Machine-learned estimates follow: all values approximate what the named method would give, and none is a calculation or measurement. Some random noise has been added.

The binding energy (positive if they attract) (between neutral defects) that ML-estimated HSE assigns to the Pd_Ge–Hfᵢ center in Ge is 1.9 eV.
Going by ML-estimated r²SCAN+rVV10, the relaxed adhesion energy (work per area to split the interface, minimized over which surface keeps the impurity) for the Co(0001)/In₂O₃(011̄2) (corundum structure) stack with Zr at an areal density of 7.1 nm^-2 between the layers (remark: this method failed a lab check: a work of adhesion's change between two substrates) should be 2.97 J/m2.
Note that the ML-estimated r²SCAN interface segregation energy (referenced to the dopant inside the semiconductor, negative if the best interface site attracts it) for the Li (bcc)/SiGe(100) heterointerface hosting N occupying one Si site (remark: an idealized interface) is -2.8 eV.
The ML-estimated r²SCAN prediction for the segregation energy (final minus initial energy as the dopant leaves the semiconductor interior for the best interface site) of an extra Ni atom between lattice sites in the interfacial region of NbB₂/Si(110) (remark: an idealized interface) is about -1.6 eV.
According to ML-estimated HSE, the binding energy (positive if they attract) (between neutral defects) for Mg on Si's site next to Sb on C's site in 3C-SiC (F-43m) equals 2.4 eV.
Our ML-estimated HSE estimate of the binding energy of the complex (positive if bound) for neutral defects for a nearest-neighbor Sb_Ge–Si_O pair in rutile germanium oxide is 1.30 eV.
For the Cl interstitial at the interface that SiGe(100) forms with Zn (remark: an idealized interface), ML-estimated r²SCAN gives the segregation energy (final minus initial energy as the dopant leaves the semiconductor interior for the best interface site) as -3.9 eV.
The binding energy of the complex for neutral defects (energy released on pairing) obtained with ML-estimated HSE for an In vacancy defect complexed with an Ag dopant on an In site in InP is about 0.0 eV.
For a vacancy of O next to As on Ga's site in InGaZnO4 (P2/m, an ordered alloy), the binding energy (positive if they attract) (between neutral defects) at the ML-estimated HSE level of theory is 1.52 eV.
Result for silicon (Si) containing Cr at an interstitial site attached to a vacancy decorated with three Mg on adjacent substitutional sites (remark: all defects neutral), ML-estimated HSE level, stepwise interstitial binding energy: 1.9 eV.
Going by ML-estimated HSE, the capture energy (drop in energy on adding one neutral interstitial to the neutral cluster) for the defect in diamond cubic Si (Fd-3m) made by adding one Cu atom in an interstitial position to a vacancy with four P on neighbouring lattice sites should be 3.1 eV.
In this work, the interfacial dopant segregation energy for the ZrSi₂/Ge(100) interface with one Ta atom in an interstitial position (remark: an idealized interface) at the ML-estimated r²SCAN level is about -3.38 eV.
